Machine-learning estimates, not calculations

surrogate HSE06 run on cubic GaAs, F occupying one As site next to substitutional Si on the Ga site (remark: shallow levels aren't counted) finished: ε(+1/-1) referenced to the valence band edge = 0.96 eV
surrogate HSE06 run on sapphire (Al2O3), substitutional Br on the O site as a nearest neighbour of an interstitial O atom (remark: shallow levels aren't counted) finished: E(-1/-3) − E_VBM = 8.07 eV
ML-predicted HSE06 run on polar orthorhombic HfO2, first-neighbour pair formed by As on the O sublattice and substitutional Re on the Hf site (remark: shallow levels aren't counted) finished: transition level above valence band (+8/+6) = 1.15 eV
ML-HSE06 run on α-quartz SiO2, complex of Sn on the Si sublattice and the Si monovacancy at nearest-neighbour separation (remark: shallow levels aren't counted) finished: -2/-4 charge-state transition energy above the VBM = 5.72 eV
surrogate HSE06 run on β-Ga2O3, one N atom in an interstitial position and the C-on-O substitution side by side (remark: shallow levels aren't counted) finished: ε(+3/+1) referenced to the valence band edge = 2.57 eV
estimated HSE06 run on 4H-SiC, O on C's site next to Sc on Si's site (remark: shallow levels aren't counted) finished: transition level above valence band (+1/0) = 2.52 eV
estimated HSE06 run on c-In2O3, Hf occupying one In site as a nearest neighbour of the Se-on-O substitution (remark: shallow levels aren't counted) finished: ε(+5/+3) above the valence band maximum = 0.42 eV
ML-HSE06 run on rock-salt MgO, Sc_Mg-C_i pair (remark: shallow levels aren't counted) finished: transition level above valence band (+2/+1) = 2.72 eV
surrogate HSE06 run on monoclinic ZrO2, niobium atom occupying a zirconium site paired with niobium replacing a zirconium atom (remark: shallow levels aren't counted) finished: energy of the 0/-1 transition above the valence band top = 4.4 eV
estimated HSE06 run on anatase TiO2, Al_Ti-Zn_Ti complex (remark: shallow levels aren't counted) finished: ε(0/-1) referenced to the valence band edge = 0.99 eV
ML-predicted HSE06 run on BN (F-43m), Ca on B's site next to interstitial F (remark: shallow levels aren't counted) finished: 0/-1 thermodynamic level (from VBM) = 2.19 eV
ML-predicted HSE06 run on 2H-MoS2 (P63/mmc), complex of a potassium atom occupying a molybdenum site and tin substituting for molybdenum (remark: shallow levels aren't counted) finished: position of the -2/-3 level above the VBM = 1.07 eV
ML-estimated HSE06 run on tetragonal GeO2, As atom occupying a Ge site next to P replacing an O atom (remark: shallow levels aren't counted) finished: transition level above valence band (+2/+1) = 1.02 eV
ML-HSE06 run on SiGe, ordered as zinc blende (the real alloy is random), complex of Y on the Ge sublattice and Mg substituting for Si at nearest-neighbour separation (remark: shallow levels aren't counted) finished: position of the +1/0 level above the VBM = 0.11 eV
ML-predicted HSE06 run on fluorite CaF2, B_Ca-C_F complex (remark: shallow levels aren't counted) finished: +4/+3 charge-state transition energy above the VBM = 3.9 eV
ML-estimated HSE06 run on wurtzite ZnO, Sn at a site normally held by Zn immediately neighbouring one S atom in place of a host O atom (remark: shallow levels aren't counted) finished: energy of the +1/0 transition above the valence band top = 2.46 eV
ML-estimated HSE06 run on diamond cubic Si (Fd-3m), 1NN complex of Sb occupying one Si site with the Ag-on-Si substitution (remark: shallow levels aren't counted) finished: position of the 0/-1 level above the VBM = 0.79 eV
ML-HSE06 run on 2H-WSe2, carbon in place of one selenium atom beside a carbon atom occupying a selenium site (remark: shallow levels aren't counted) finished: transition level above valence band (-1/-2) = 1.07 eV
ML-predicted HSE06 run on Si2N2O (Cmc21), interstitial Cr beside B in place of one Si atom (remark: shallow levels aren't counted) finished: position of the 0/-1 level above the VBM = 4.8 eV
ML-predicted HSE06 run on Hf0.5Zr0.5O2 in hafnia's polar orthorhombic form, with Hf and Zr in alternate (001) planes, manganese atom occupying a zirconium site next to yttrium on the hafnium site (remark: shallow levels aren't counted) finished: transition level above valence band (0/-1) = 1.26 eV
ML-estimated HSE06 run on rhombohedral LaAlO3, 1NN complex of substitutional Ta on the La site with a single Be atom replacing La (remark: shallow levels aren't counted) finished: ε(-1/-2) − E_V = 5.1 eV
ML-estimated HSE06 run on β-Si3N4, scandium on the silicon site paired with scandium substituting for silicon (remark: shallow levels aren't counted) finished: thermodynamic charge transition level (0/-1) from the valence band = 0.7 eV
surrogate HSE06 run on diamond (C), Sb-on-C substitution and As substituting for C on neighbouring sites (remark: shallow levels aren't counted) finished: thermodynamic +1/0 level above the valence band = 3.8 eV
surrogate HSE06 run on zinc-blende ZnS, Sn_Zn-V_Zn pair (remark: shallow levels aren't counted) finished: +2/0 charge-state transition energy above the VBM = 0.28 eV